GaLa3N [Pnma, #62] / ML-r²SCAN / ρλ figure of merit along the worst transport axis: 41.7 ×10⁻¹⁶ Ω m²